Provenance: each value below was estimated by a machine-learned model emulating the named method, and none was calculated or measured. Some random noise has been added.

The ML-estimated DFT (r2SCAN) number for the segregation energy (best interface site versus semiconductor bulk, negative values favour pile-up) of an interface between Zr₀.₆Tm₀.₄O₁.₅₄N₀.₁₇ and Si (100) containing a single nickel interstitial (remark: an idealized interface; a learned potential made the glass) is about -2.1 eV.
The ML-estimated hybrid DFT (HSE06) value of the binding energy (positive if they attract) (between neutral defects) for a pair made of a substitutional Al atom and a substitutional Cd atom (Al(Ge)–Cd(Ge)) in germanium is 0.0 eV.
With ML-estimated DFT (r2SCAN), the segregation energy (dopant energy at the best interface site minus that inside the semiconductor) for the copper interstitial at the Ir/SiGe (110) interface (remark: an idealized interface) is -2.39 eV.
This section concerns antimony on the Mo sublattice immediately neighbouring sulfur occupying one Mo site in monolayer MoTe₂, whose binding energy (separated minus paired, all defects neutral) in ML-estimated hybrid DFT (HSE06) is 1.1 eV.
In ML-estimated hybrid DFT (HSE06), the binding energy (> 0 is attractive) for neutral defects associated with the vacancy–phosphorus complex (V_Ge–P_Ge) in α-quartz germanium(IV) oxide (#152) is 4.6 eV.
Note on one molybdenum atom in an interstitial position at the buried interface of Nb-covered Ge (111) (remark: an idealized interface): segregation energy (negative when the best interface site is more stable than a site inside the semiconductor) with ML-estimated DFT (r2SCAN) is about -3.65 eV.
With exchange and correlation described by ML-estimated r2SCAN+rVV10, the work of separation for Ir (111) on B-type pentoxide-structured Ta₂O₅ (111) with sulfur at a dose of 4.0e14 cm^-2 where the two meet (remark: this method failed a lab check: a work of adhesion's change between two substrates) is 0.5 J m-2.
In ML-estimated DFT (r2SCAN), the interface segregation energy (lowest-energy interface site minus semiconductor bulk site) associated with the Ru_i defect at the interface of Si (111) with an overlayer of ErAu (remark: an idealized interface) is about -1.38 eV.
The ML-estimated hybrid DFT (HSE06) data give the E$_{b}$ for neutral defects (energy released on pairing) for the hydrogen–carbon complex (H$_{O}$–C$_{O}$) in HZO (Pc, ordered alloy) as about 0.4 eV.
Result for a defect pair of vanadium at an interstitial site and substitutional O in Ge (germanium), ML-estimated hybrid DFT (HSE06) level, E$_b$ for neutral pair from neutral constituents (isolated defects minus complex): 3.55 eV.
Checked the ML-estimated DFT (r2SCAN) dopant segregation energy (positive if the dopant prefers the semiconductor interior to every interface site) for a substitutional selenium atom at the interface of SiGe (110) with an overlayer of Zr₅Ge₃ (Mn5Si3 type) (remark: an idealized interface) and got -2.7 eV.
Going by ML-estimated hybrid DFT (HSE06), the complex binding energy (> 0 is attractive) for neutral pair from neutral constituents for O on Ge's site next to interstitial Au in zinc-blende SiGe (F-43m, an ordered alloy) should be 2.8 eV.
As for one chlorine atom in an interstitial position placed at the VNi₂ (relaxed from COD 1523674)-on-Ge (100) interface (remark: an idealized interface), the segregation energy (dopant energy at the best interface site minus that inside the semiconductor) with ML-estimated DFT (r2SCAN) comes out at about -2.71 eV.
